Predictions of a model fitted to DFT.

[ML-HSE06 with spin-orbit coupling where it matters, averaged at 300 K, over all directions] hexagonal CsTaW3Se2S6 (space group P63/mmc): mean hole mass in HSE06 = 1.05 mₑ
[ML-DFT-r2SCAN] Ta2Nb2Os2W2C (space group P3m1), (11-22) surface: surface energy = 3.11 J/m2